Li6TeP2Se7 in R3m; ML-DFT-r2SCAN; valence-band hole effective mass 1.28 mₑ
amorphous Hf63Al37 oxynitride with 24% N; ML-r2SCAN+rVV10 (remark: a learned potential made the glass); Young's modulus E 163 GPa
Y0.5La0.5InO3–SrSn0.75Zr0.25O3 heterointerface on a (001) BaTiO3 substrate; an ML model of a dielectric-dependent hybrid + SOC (remark: this method failed a lab check); CBM of SrZr0.25Sn0.75O3 relative to La0.5Y0.5InO3 -0.13 eV
Ca7NdAl4Ta4O24 in P-43m; ML-DFT-r2SCAN; bulk modulus 193 GPa
Ga7Se10 in R32; ML-r2SCAN+rVV10; bulk modulus 30.2 GPa
ScPtSb in F-43m, Si on Sb's site; ML-r2SCAN with HSE06 band edges (remark: further charges may be stable); (0/1-) level relative to the valence band maximum 0.01 eV
Bi5Zr6Sr8Te16 in P21/c; ML-r2SCAN+rVV10 (remark: without LO-TO splitting); highest Γ-point phonon frequency 215 cm-1
Cd2HfO4 in C2/m; ML-DFT-r2SCAN; shear modulus G 34.2 GPa